Machine-learning estimates, not calculations

Task: estimate the ML-estimated DFT-HSE06 result for the Be–W complex (Be_Zn–W_In) in InGaZnO4 (P2/m, no. 10) (ordered alloy structure).
Answer: binding energy E_b (positive means attraction) for (Be_Zn-W_In)••• formed from Be_Zn× + W_In••• 0.16 eV